Approximate values: calculated results with some random noise added.

At the approximate r2SCAN (Ansatz, on a learned potential's structure, mesh ang: 32) level, the segregation energy per defect for the Ru (101̄1) GB in a 2× supercell with C at both interstitial site 3 and the large-volume substitutional site is about -0.12 eV.
Based on approximate r2SCAN meta-GGA, the segregation energy per defect for the N-doped W Σ9(114) grain boundary (interstitial site 1) is estimated at about -2.64 eV.
What does approximate r2SCAN (Ansatz, on a learned potential's structure, coarse mesh) give for the segregation energy per defect of the (213̄0) ruthenium grain boundary containing an interstitial carbon impurity in cavity 1? -1.51 eV.
If you need the segregation energy per defect for the B-doped Rh Σ11(113) GB (interstitial site 1), approximate r2SCAN meta-GGA gives -1.0 eV.
Approximate r2SCAN meta-GGA | the Cu Σ11(332) grain boundary with O at interstitial site 1 and S substituted at the tight site | segregation energy per defect | -0.60 eV
At the approximate r2SCAN meta-GGA level, the segregation energy per defect for a Σ13(320) grain boundary in Mo, second form, with C in hole 1 is -2.01 eV.
